Estimates, from a fitted model

# ML-estimated lattice constant a [angstroms]; ML-estimated volume per atom [Å^3]
cubic Ti0.9Cr2.1 [Fd-3m]: 6.78 13.70
tetragonal YCu2Ge2 [I4/mmm]: 4.035 16.72
rhombohedral Sb0.25Si0.75 [R-3m]: 6.091 22.4
tetragonal La26In9Ag8 [P4/mbm]: 9.58 31.7
BaGaN2 [R-3c]: 7.16 16.54
cubic LiVC3N3 [Fm-3m]: 6.59 13.67
hexagonal Re0.7Os0.3 [P63/mmc]: 2.871 14.40
tetragonal Mn5CB2 [I4/mcm]: 5.306 9.14
rhombohedral Ca2GeCo3 [R-3m]: 5.181 17.09
Ba5As3H [P63/mcm]: 7.81 32.8
tetragonal GdScGe0.29Si0.71 [I4/mmm]: 5.305 23.0
tetragonal Al4BiAgS8 [P-42m]: 7.51 22.2
K2Be3Ni2F12 [P213]: 7.75 12.50
tetragonal Pd12Ir [I4/mmm]: 6.164 14.71
hexagonal Ti2As [P63/mmc]: 4.400 15.86
tetragonal As2ScGe4O10F [I4/m]: 10.35 14.79
tetragonal Ba2Sr2P2O [I4/mmm]: 4.766 28.2
cubic Er6Au23Ge [Fm-3m]: 8.49 18.49
tetragonal CaCdBi2 [I4/mmm]: 4.335 28.9
cubic Cs4Rb9O3 [I23]: 8.59 60.2
Mn1.8Ti1.2RhO0.75 [Pm-3m]: 5.030 13.00
cubic CuNiGePdAu [Fm-3m]: 4.873 13.83
rhombohedral Pr2Zr3Mo9S36 [R-3c]: 12.44 24.6
Li3Al [Fm-3m]: 7.15 17.45
hexagonal Cs3Nb2Br9 [P63/mmc]: 8.01 33.5
tetragonal YbAl5C [P4/mmm]: 4.307 16.33
rhombohedral Pr2GeI2 [R-3m]: 4.347 35.8
hexagonal Ba0.21Sr0.79Pb3 [P63/mmc]: 6.148 31.5
hexagonal Sc2Ni12As7 [P-6]: 9.39 13.22
tetragonal Ba12Nb9S20F29 [I4/m]: 7.05 19.84
cubic AgBa2O6Os [Fm-3m]: 8.07 14.76
cubic GaP0.44Sb0.56 [F-43m]: 5.977 24.4